Estimated by a model fitted to DFT

We ran estimated HSE06 on Ca on B's site next to interstitial Li in BN (F-43m) (remark: shallow levels aren't counted) and found that its transition level for +1/0 relative to the VBM is 0.61 eV.
We ran ML-estimated HSE06 on a missing As atom next to a missing In atom in CuAu-type InGaAs2 (an ordered alloy) (remark: shallow levels aren't counted) and found that its thermodynamic 0/-2 level above the valence band is 0.56 eV.
We ran surrogate HSE06 on the nearest-neighbour configuration of an extra Be atom between lattice sites and the Cl_O substitutional defect in monoclinic ZrO2 (P21/c) (remark: shallow levels aren't counted) and found that its E(+3/+1) − E_VBM is 4.06 eV.
We ran ML-predicted HSE06 on the W_Hf substitutional defect and Mn substituting for Hf on neighbouring sites in HfO2 (Pca21) (remark: shallow levels aren't counted) and found that its location of ε(+2/+1) above the valence band edge is 1.73 eV.
When interstitial manganese paired with an extra, interstitial silicon atom in c-Si is calculated with ML-predicted HSE06 (remark: shallow levels aren't counted), the position of the +1/0 level above the VBM is 0.91 eV.
When a complex of Ga in place of one Hf atom and Mg at a Hf site in hafnon (HfSiO4) is calculated with estimated HSE06 (remark: shallow levels aren't counted), the thermodynamic -1/-2 level above the valence band is 1.47 eV.
When the first-neighbour pair formed by substitutional Zn on the Si site and a single Mg atom replacing Si in β-Si3N4 is calculated with ML-HSE06 (remark: shallow levels aren't counted), the ε(+1/0) referenced to the valence band edge is 0.07 eV.
We ran ML-predicted HSE06 on F at a site normally held by O paired with K occupying one In site at nearest-neighbour distance in bixbyite In2O3 (remark: shallow levels aren't counted) and found that its position of the +2/+1 level above the VBM is 0.09 eV.
When substitutional phosphorus on the tellurium sublattice next to a fluorine atom at an interstitial site in ZnTe (F-43m) is calculated with surrogate HSE06 (remark: shallow levels aren't counted), the transition level above valence band (0/-2) is 0.77 eV.
We ran ML-predicted HSE06 on a nearest-neighbor pair of a phosphorus atom occupying a titanium site and a Cu_Ti substitution in tetragonal SrTiO3 (remark: shallow levels aren't counted) and found that its transition level above valence band (+2/+1) is 0.37 eV.
We ran surrogate HSE06 on titanium replacing a zirconium atom beside cadmium on the zirconium site in HfZrO4 (Pc) (an ordered alloy) (remark: shallow levels aren't counted) and found that its -2/-3 level, VBM-referenced is 4.19 eV.
We ran ML-HSE06 on Be occupying one Ge site next to La at a site normally held by Ge in quartz-type GeO2 (remark: shallow levels aren't counted) and found that its -1/-2 thermodynamic level (from VBM) is 3.73 eV.
We ran ML-HSE06 on molybdenum in place of one gallium atom paired with a copper interstitial in alpha-GaN (remark: shallow levels aren't counted) and found that its +4/+3 thermodynamic level (from VBM) is 0.37 eV.
When As replacing a Ga atom paired with As in place of one Ga atom in beta-Ga2O3 (C2/m) is calculated with ML-HSE06 (remark: shallow levels aren't counted), the transition level above valence band (+2/0) is 2.95 eV.
We ran ML-estimated HSE06 on the Ge-on-Y substitution as a nearest neighbour of Se at a site normally held by O in cubic Y2O3 (remark: shallow levels aren't counted) and found that its +3/+1 level relative to the VBM is 1.15 eV.
When the nearest-neighbour pair of a single Zn atom replacing Al and one W atom in place of a host Al atom in α-Al2O3 is calculated with ML-predicted HSE06 (remark: shallow levels aren't counted), the +1/0 ionization level above the VBM is 3.89 eV.